Machine-learning estimates, not calculations

estimated HSE06 predicts that the Te–vacancy complex (Te_Si–v_Si) in 4H-SiC (remark: shallow levels aren't counted) has a transition level above valence band (+2/+1) of 0.07 eV.

surrogate HSE06 predicts that the I–In complex (I_Si–In_Si) in Si (remark: shallow levels aren't counted) has a transition level above valence band (+1/0) of 0.98 eV.

ML-HSE06 predicts that the Sn–Be complex (Sn_Ga–Be_i) in gallium nitride GaN (remark: shallow levels aren't counted) has a transition level above valence band (+3/+1) of 2.64 eV.

ML-HSE06 predicts that the La–Fe complex (La_Hf–Fe_i) in monoclinic HfO2 (remark: shallow levels aren't counted) has a transition level above valence band (+3/+2) of 1.02 eV.